CsZn₂InSnCl₈ (C2/c, No. 15), vacancy on the Sn sublattice by ML-HSE06 (remark: further charges may be stable) → trap level Et − Ev (0/-) 1.0 eV